Calculated results with some random noise added

| compound | space group | case | theory | remark | result |
|---|---|---|---|---|---|
| In2O3 | - | +3 state of the Fe interstitial, bixbyite, unpaired electrons: 5 | approximate HSE06 | - | migration barrier (in all three dimensions) 0.92 eV |
| SiGe | - | Hf on interstitial sites in the +1 charge state, ordered zinc-blende, unpaired electrons: 3 | approximate r2SCAN | If the spin changes on the way, to 1 unpaired electrons, the barrier in r2SCAN could be as low as 1.88 eV; If the spin changes on the way, to 1 unpaired electrons, the barrier in HSE06 could be as low as 1.95 eV | diffusion barrier (in all three dimensions) 2.35 eV |
| SiC | F-43m | vacancy-mediated selenium diffusion, 3C, on Si's site, paired with a vacancy of Si, charge +1, unpaired electrons: 1 | approximate HSE06 | - | migration barrier (in all three dimensions) 6.6 eV |
| ZnS | - | Se on the S site paired with a S vacancy [+2], zinc-blende | approximate r2SCAN | - | kinetic barrier to long-range diffusion (in all three dimensions) 1.76 eV |
| Y2O3 | - | Mg on the Y site paired with a Y vacancy with charge -4, bixbyite | approximate HSE06 | The guest and the vacancy have formal charges of one sign, so they may repel, and be kept together only by the definition | energy barrier for diffusion (excluding formation) (in all three dimensions) 2.56 eV |
| polar orthorhombic HfO2 | - | Co_i carrying total charge +3 | approximate r2SCAN | At the highest saddle the closed shell isn't the lowest electronic state; If the spin changes on the way, to 4 unpaired electrons, the barrier in r2SCAN could be as low as 2.86 eV; If the spin changes on the way, to 4 unpaired electrons, the barrier in HSE06 could be as low as 2.84 eV; If the spin changes on the way, to 2 unpaired electrons, the barrier in r2SCAN in the smaller cell could be as low as 3.11 eV | migration barrier (along [0 0 1]) 3.86 eV |
| Sc2O3 | - | -2 state of Zr on the Sc site paired with a Sc vacancy, bixbyite | approximate HSE06 | - | long-range migration barrier (in all three dimensions) 3.32 eV |
| BN | P63/mmc | interstitial Sb diffusion, hexagonal, charge +1, unpaired electrons: 2 | approximate r2SCAN | - | migration energy (within the (0 0 1) plane) 0.2 eV |
| monoclinic ZrO2 | - | +2 state of interstitial Zn atoms | approximate r2SCAN | - | long-range migration barrier (within the (1 0 0) plane) 1.92 eV |
| zinc-blende GaAs | - | interstitial Cl atom, q = -1 | approximate HSE06 | - | migration barrier (in all three dimensions) 1.02 eV |
| Al2O3 | - | Ta in interstitial configuration in the +5 charge state, corundum | approximate HSE06 | 1 of the search's elastic bands or relaxations gave no result, which could hide a lower path; In r2SCAN a form with the displaced host atom further from the guest, or the host further rearranged, lies up to 0.3 eV below the lowest compact form | hopping barrier for long-range diffusion (along [0 0 1]) 4.96 eV |
| W | Im-3m | Ag_W with a neighbouring V_W, bcc | approximate r2SCAN | - | energy barrier for diffusion (excluding formation) (in all three dimensions) 1.55 eV |
| BeO | - | mobile interstitial C in charge state -2, wurtzite | approximate HSE06 | - | migration barrier (in all three dimensions) 1.54 eV |